Machine-learning estimates, not calculations

A phosphorus atom occupying a hafnium lattice site adjacent to an oxygen interstitial (P_{Hf}–O_{i}) in monoclinic HfO2 (P2_1/c) was studied in estimated HSE06, where its binding energy (positive if they attract) (between neutral defects) equals 2.27 eV.